Surrogate-model predictions

estimated HSE06 run on alpha-Al2O3, tantalum-iron pair (Ta_Al–Fe_Al) (remark: shallow levels aren't counted) finished: trap level Et − Ev (+2/+1) = 2.83 eV
estimated HSE06 run on cuprite Cu2O, nitrogen-vacancy pair (N_i–V_Cu) (remark: shallow levels aren't counted) finished: trap level Et − Ev (+2/+1) = 0.38 eV